Values estimated by a neural network for real and hypothetical materials (not calculations):

Crystal  Space group  Case  Theory  Remark  Result
Zn$_{3}$Ti$_{4}$Mo$_{3}$O$_{20}$  P2/c  copper at an interstitial site  an ML model of the study of a defect (r2SCAN, against HSE06's band edges)  further charges may be stable  defect's formation energy in mid-gap, under the growth that favours it -0.10 eV
V(110) on ZrSi(210) (FeB structure)  -  -  ML-r2SCAN+rVV10  this method failed a lab check  work of separation 3.88 J/m²